| Compound | Space group | Case | Theory | Remark | Result |
|---|---|---|---|---|---|
| Ca₂CrAlO₅ (calcium chromium aluminum oxide) | Pnma | - | ML-r²SCAN+U shifted to the HSE06 gap | - | index of refraction n for 589 nm light 1.90 |
| Sb₈Ir₃RhN₁₂O₈ | P1̄ | - | ML-HSEsol | - | average volume per atom 12.7 A^3/atom |
| Ba₂SnPbSe₄ (barium tin lead selenide) | Pbcn | - | ML-r²SCAN+rVV10 | - | 13 component of the elastic stiffness tensor in Voigt notation 27 GPa |
| Cu₂ZnInS₄ (copper zinc indium sulfide) | I4̄2m | - | ML-r²SCAN | - | figure of merit ρ0λ 23.5 ×10⁻¹⁶ Ω m² |
| Ba₂In₂O₅ (barium indium oxide) | C2/m | - | ML-r²SCAN shifted to the HSE06 gap | - | estimated absorption onset energy minus bandgap 0.381 eV |
| Sn3S4 | R-3m | - | ML-r²SCAN+rVV10 | - | Debye temperature θD from the average phonon frequency 297 K |
| Fr₃TeF₈ | I4̄2m | - | ML-r²SCAN | - | smallest principal plasma frequency 0.14 eV |
| monoclinic Al₂O₃(100) with a B1 MgO(100) overlayer | - | - | ML-r²SCAN+rVV10 | - | interface dipole barrier -1.18 eV |
| Cd₄ZnBe₃S₈ (cadmium zinc beryllium sulfide) | C2 | Na_Cd | ML-r²SCAN+rVV10, against HSE06's band edges | - | deepest defect level measured from the nearest band edge 0.54 eV |
| SrMnGa₂O₆ (strontium manganese gallium oxide) | R3 | - | ML-r²SCAN+U shifted to the HSE06 gap | - | long-wavelength Δn 0.062 |
| amorphous Si₀.₅₈K₀.₃Pb₀.₁₂O₁.₄₃ | - | - | ML-r²SCAN+rVV10 | a learned potential made the glass | mean bond length ⟨d⟩ 2.236 Å |
| Cs₂RbAlAs₂ (cesium rubidium aluminum arsenide) | Ibam | - | ML-r²SCAN and r²SCAN+rVV10 | - | ωLO,max 306 cm^-1 |
| GaRhSe₃ (gallium rhodium selenide) | Pnma | - | ML-r²SCAN+rVV10 shifted to the HSE06 gap | - | limiting efficiency of a 0.5-micrometre-thick solar cell based on the direct absorption spectrum 18.7 % |
| Cu₂HgSnTe₄ (copper mercury tin telluride) | Pnma | - | ML-r²SCAN | - | magnetization 0.001 T |
| amorphous B₂₁Co₇₁Zr₈ | - | - | ML-r²SCAN | a learned potential made the glass | ⟨CN⟩ 12.0 |
| RbCa₂ReGe₃N₈ | C2 | - | ML-r²SCAN shifted to the HSE06 gap | - | estimated absorption onset energy minus bandgap 0.145 eV |